Values estimated by a neural network for materials that may not exist (not simulated directly):

We ran ML-r2SCAN+rVV10 on (IO)2SeO4 in bilayer form (remark: this method failed a lab check) and found that its work of separation is 0.385 J/m².
We ran ML-r2SCAN+rVV10 on Sr2CoO2Cl2 in bilayer form (remark: this method failed a lab check) and found that its work of separation is 0.367 J/m².